Machine-learning estimates, not calculations

According to ML-predicted r²SCAN, Sn diffusing interstitially in gallium antimonide (2+ charge state) has a migration barrier of 1.27 eV.
At the surrogate r²SCAN level, P migration by the interstitial mechanism in Y2O3 (space group Ia-3) (bixbyite, charge +5) shows a migration barrier of 2.65 eV.
According to estimated HSE, Sn diffusing interstitially in titania (space group No. 136) (rutile, neutral charge state) has a migration barrier of 1.19 eV.
According to ML-estimated HSE, Cr diffusing interstitially in calcium fluoride (space group No. 225) (fluorite-type, 1+ charge state) has a migration barrier of 1.81 eV.